Approximate values from a learned model for possibly hypothetical materials.

monoclinic Na2ZnAlGe4 (space group No. 9) (temperature: 300) was studied in ML-r2SCAN+rVV10, where its mean lattice thermal conductivity with one isotope of each element at 300 K by the Boltzmann equation in r2SCAN equals 1.24 W/(m K).
Within ML-HSE06 + SOC, In0.875Ga0.125As/Al0.375Ga0.625Sb on AlSb(001) (remark: this method failed a lab check) is found to have a hole barrier from the first layer into the second of -0.32 eV.
Within ML-r2SCAN+rVV10, GeO2–ZnO–Al2O3 glass (62.8 mol% GeO2, 30.9 mol% ZnO, 6.4 mol% Al2O3) (remark: a learned potential made the glass) is found to have a density of 4.44 g/cm³.
rhombohedral Sr7Al6HfO18 (11-23) (space group No. 148) was studied in an ML model of the study of adsorption in HSE06 (starting from r2SCAN's structures), where its adsorption energy of NH3 by HSE06 equals -1.33 eV.
monoclinic Zn4Ga4Sb3RhO16 (space group No. 4) was studied in ML-hybrid DFT (HSE06), where its estimated band gap equals 3.28 eV.
a-HfO2 covered by largely disordered MoTl was studied in ML-DFT (r2SCAN) (remark: a learned potential made the glass; this method failed a lab check), where its effective work function equals 3.98 eV.
Os deposited on AlGaAs2(001) was studied in ML-DFT (r2SCAN), where its interface energy equals 2.01 J/m².
Within ML-r2SCAN, from the Fermi surface, tetragonal Ba3Pt4Zn7 (space group No. 92) is found to have a mean plasma frequency of 3.05 eV.
Ge34As12S54 glass (at.%) was studied in ML-r2SCAN+D3 (remark: a learned potential made the glass), where its formation energy equals -0.19 eV/atom.
orthorhombic Cs2LiPS4 (space group No. 70) was studied in ML-r2SCAN+rVV10, where its electron effective mass equals 1.03 electron masses.
Ge44Si10Te22Se24 glass (at.%) was studied in ML-r2SCAN+D3 (remark: a learned potential made the glass), where its formation energy equals -0.02 eV/atom.
Within ML-r2SCAN with HSE06 band edges, a Br-for-S substitution in tetragonal TbSF (space group No. 129) (defect formation energy minimized over growth conditions) (remark: further charges may be stable) is found to have a formation energy with Fermi level in mid gap of -0.91 eV.